Estimates, from a fitted model

# ML-estimated modulus of rigidity [GPa]; ML-estimated bulk modulus B [GPa]; ML-estimated volume per atom V₀ [Å³]
HfCu2, 51 130 15.0
KBaF3, 19.4 40 20
Mn2Si, 96 150 11.9
YGe2, 32.5 76 21
ScH3, 59 90 7.7
Ti0.93Ga0.07, 46.3 110 17.2
K0.95Rb0.05ZnF3, 38.5 77 13.4
Fe0.72Ni0.28, 58 130 12.0